Learned estimates of DFT results for possibly hypothetical materials (not first-principles results).

Calculations on S3Te (Cmcm, #63) with ML-r2SCAN+rVV10 shifted to the HSE06 gap yield a birefringence at 589 nm of 1.3.

With ML-r2SCAN+U, we obtain for AlCu2GdO5 (P2_1/c, #14) a largest atomic moment of 7 μB.

With ML-r2SCAN, we obtain for AgPd4Y3 (R-3m, #166) an interband ε2 (5 eV) of 8.2.

With ML-r2SCAN+rVV10, we obtain for C10H8N2O8Se2V2 (P-1, #2) a Poisson ratio of 0.28.

With ML-r2SCAN+rVV10, we obtain for AlC2Sr (P-1, #2) a cohesive energy of 5.5 eV/atom.

With ML-HSE06, we obtain for Ti2GeO6 (P42/mnm) a density of 4.9 g/cm³.

Calculations on AsTeZr (Imma, #74) with ML-r2SCAN yield a reflectance (450 nm) of 44 %.

Calculations on BErO3 (R-3c, #167) with ML-HSE06 (remark: 4f moments left out) yield a magnetic moment of 0.00 μB per atom.